Machine-learning estimates, not calculations

cubic CoGa (110)/orthorhombic Ag$_{2}$BaSnS$_{4}$ (001); estimated r2SCAN+rVV10 (remark: this method failed a lab check: work of separation); interfacial work of separation: 0.83 J/m^2
C2/m NbTe2(20-1) on P63/mmc C(0001); estimated r2SCAN+rVV10; interfacial work of separation: 0.33 J/m^2
orthorhombic YGe (001)/orthorhombic HfSi$_{2}$ (010); estimated r2SCAN+rVV10; interfacial work of separation: 2.24 J/m^2
cubic LaMg (100)/cubic BaZrO$_{3}$ (100); estimated r2SCAN+rVV10 (remark: this method failed a lab check: work of separation); interfacial work of separation: 1.4 J/m^2
P42/nmc HgI2(001) on R-3m RbLaS2(10-14); estimated r2SCAN+rVV10; interfacial work of separation: 0.34 J/m^2
AuCu3-type TmIn$_{3}$ (100)/hexagonal Hf$_{2}$S (10-12); estimated r2SCAN+rVV10; interfacial work of separation: 2.88 J/m^2
cubic Ca (111)/rhombohedral YI$_{3}$ (0001); estimated r2SCAN+rVV10 (remark: this method failed a lab check: work of separation); interfacial work of separation: 0.3 J/m^2
cubic V$_{3}$Sn (100)/rhombohedral Ga$_{2}$O$_{3}$ (10-11); estimated r2SCAN+rVV10 (remark: this method failed a lab check: work of separation); interfacial work of separation: 3.14 J/m^2
cubic NiMnSb (100)/fcc Co (111); estimated r2SCAN+rVV10; interfacial work of separation: 3.61 J/m^2
Im-3m Na(100) on Pm-3m ScAl3(100); estimated r2SCAN+rVV10; interfacial work of separation: 1.01 J/m^2
tetragonal FePd (101)/hexagonal SrPd$_{5}$ (10-10); estimated r2SCAN+rVV10; interfacial work of separation: 3.31 J/m^2
defect chalcopyrite ZnIn$_{2}$Se$_{4}$ (001)/hexagonal MoS$_{2}$ (0001); estimated r2SCAN+rVV10; interfacial work of separation: 0.27 J/m^2
orthorhombic Sr$_{2}$Nb$_{2}$O$_{7}$ (010)/spinel Co$_{3}$O$_{4}$ (110); estimated r2SCAN+rVV10; interfacial work of separation: 1.24 J/m^2
cubic CoSi$_{2}$ (110)/pyrochlore La$_{2}$Zr$_{2}$O$_{7}$ (110); estimated r2SCAN+rVV10 (remark: this method failed a lab check: work of separation); interfacial work of separation: 1.06 J/m^2
Na (110) on top of cubic perovskite-structured KMgF$_{3}$ (110); estimated r2SCAN+rVV10 (remark: this method failed a lab check: a work of adhesion's change between two substrates); interfacial work of separation: 0.39 J/m^2
orthorhombic Sb$_{2}$Se$_{3}$ (101)/tetragonal Bi$_{2}$O$_{2}$Se (103); estimated r2SCAN+rVV10; interfacial work of separation: 0.47 J/m^2
Cu$_{3}$Au (111) on top of Zr-terminated orthorhombic perovskite-structured SrZrO$_{3}$ (010); estimated r2SCAN+rVV10 (remark: this method failed a lab check: a work of adhesion's change between two substrates); interfacial work of separation: 1.13 J/m^2
Sc(0001) on TaN(10−11) (ε-TaN structure); estimated r2SCAN+rVV10 (remark: this method has passed no lab check, and failed one on pairs that react); interfacial work of separation: 4.05 J/m^2
cubic FeNi$_{3}$ (110)/hexagonal Ru (10-11); estimated r2SCAN+rVV10; interfacial work of separation: 5.13 J/m^2
hexagonal AlB$_{2}$ (0001)/hexagonal FeSn (10-10); estimated r2SCAN+rVV10; interfacial work of separation: 2.57 J/m^2
Rh (001) on top of TiSi$_{2}$ (010) (C54 type); estimated r2SCAN+rVV10 (remark: this method has passed no lab check, and failed one on pairs that react); interfacial work of separation: 5.27 J/m^2
hexagonal CdS (10-10)/hexagonal SrAgP (10-10); estimated r2SCAN+rVV10; interfacial work of separation: 0.63 J/m^2
hcp Os (0001)/body-centered tetragonal In (110); estimated r2SCAN+rVV10; interfacial work of separation: 2.97 J/m^2
cubic Ba$_{3}$SnO (100)/fcc Al (100); estimated r2SCAN+rVV10; interfacial work of separation: 1.37 J/m^2